Estimates for ideal, clean interfaces

With estimated r2SCAN+rVV10, we obtain for a Mo3Te4(01-12)/PdGa(110) junction a work of separation of 1.19 J/m².
With estimated r2SCAN+rVV10, we obtain for a ZrNi3(0001)/Pt5Se4(001) junction a work of separation of 2.57 J/m².